Sb15Te11Mo9Ru3 in P212121 was studied in ML-HSE06, on the structure from r2SCAN+rVV10, where its electronic permittivity in HSE06 equals 19.9.
largely disordered Pt3Sr/zirconia was studied in ML-DFT-r2SCAN (remark: a learned potential made the glass), where its unrelaxed work of separation equals 2.67 J/m².